Values estimated by a neural network for materials that may not exist.

When Ge2Si3Se5 in P-1 is calculated with ML-r2SCAN meta-GGA, the net spin moment is 0.00 μ_B/atom.

When AgLa2Te4 in P21/m, monoclinic is calculated with ML-r2SCAN meta-GGA, the net spin moment is 0.00 μ_B/atom.